Estimates, from a fitted model

Thanks — so Am2Ru2O7 (P4_12_12) has an ML-estimated formation enthalpy of -2.49 eV/atom, right?